Estimated by a model fitted to DFT

At the estimated r2SCAN+rVV10 level, a film of cubic HfC(100) on cubic BP(110) (remark: this method failed a lab check: work of separation) shows a W_sep of 1.7 J/m².
According to estimated r2SCAN+rVV10, a film of hexagonal Pt2B(0001) on hexagonal YGa2(10-11) has a W_sep of 3.4 J/m².
According to estimated r2SCAN+rVV10, a film of orthorhombic K2Se3(010) on rhombohedral NaLuS2(10-14) has a W_sep of 0.5 J/m².
According to estimated r2SCAN+rVV10, P63/mmc Sr(0001) on Pnma K2SO4(001) (remark: this method failed a lab check: work of separation) has a W_sep of 0.4 J/m².
At the estimated r2SCAN+rVV10 level, a film of tetragonal NbRu(111) on cubic YZn(110) shows a W_sep of 3.6 J/m².
According to estimated r2SCAN+rVV10, Fm-3m Ba2MgWO6(111) on Pnma NdBO3(011) has a W_sep of 1.9 J/m².
According to estimated r2SCAN+rVV10, a film of hexagonal Hf(10-10) on orthorhombic Y4C5(010) has a W_sep of 3.7 J/m².
According to estimated r2SCAN+rVV10, a film of cubic Mg2GeO4(110) on monoclinic LiTa3O8(110) has a W_sep of 0.9 J/m².
At the estimated r2SCAN+rVV10 level, R-3m Y2C(10-14) on 4H SiC(11-20) (remark: this method failed a lab check: work of separation) shows a W_sep of 3.2 J/m².
At the estimated r2SCAN+rVV10 level, I4/mmm VNi3(101) on P63/mmc NiSb(10-11) shows a W_sep of 3.9 J/m².
At the estimated r2SCAN+rVV10 level, a film of monoclinic MgWO4(110) on cubic Bi4Si3O12(110) shows a W_sep of 1 J/m².
According to estimated r2SCAN+rVV10, a film of tetragonal CuAl2(101) on cubic Pt(100) has a W_sep of 4.9 J/m².
At the estimated r2SCAN+rVV10 level, a film of rhombohedral RbLuS2(10-14) on tetragonal AgInSe2(110) shows a W_sep of 0.5 J/m².
At the estimated r2SCAN+rVV10 level, a film of cubic Ca(111) on orthorhombic Fe3C(010) shows a W_sep of 2.2 J/m².
According to estimated r2SCAN+rVV10, a film of orthorhombic Nb3B4(001) on hexagonal MnAs(10-10) has a W_sep of 2.8 J/m².
At the estimated r2SCAN+rVV10 level, a film of cubic LuMg(100) on trigonal MgCl2(0001) (remark: this method failed a lab check: work of separation) shows a W_sep of 0.3 J/m².
According to estimated r2SCAN+rVV10, a film of hexagonal MgMoN2(10-12) on rhombohedral CuCrO2(1-102) has a W_sep of 1.5 J/m².
At the estimated r2SCAN+rVV10 level, Cmcm VB(010) on I-42d CuAlS2(101) (remark: this method failed a lab check: work of separation) shows a W_sep of 2.3 J/m².
According to estimated r2SCAN+rVV10, a film of tetragonal Pt2Si(101) on rhombohedral NaInSe2(11-20) (remark: this method failed a lab check: work of separation) has a W_sep of 1.2 J/m².
At the estimated r2SCAN+rVV10 level, a film of orthorhombic AuSn4(001) on hexagonal NbN(10-10) shows a W_sep of 0.9 J/m².
According to estimated r2SCAN+rVV10, Fd-3m LaNi2(100) on Pm-3n Mo3Ge(100) has a W_sep of 3.9 J/m².
At the estimated r2SCAN+rVV10 level, a film of orthorhombic SiSe2(010) on tetragonal AgIn5Se8(001) shows a W_sep of 0.3 J/m².
According to estimated r2SCAN+rVV10, a film of hexagonal ZrNi3(10-10) on cubic ZnS(100) (remark: this method failed a lab check: work of separation) has a W_sep of 2.2 J/m².
At the estimated r2SCAN+rVV10 level, a film of cubic Ni3Si(111) on cubic C(111) (remark: this method failed a lab check: work of separation) shows a W_sep of 5.6 J/m².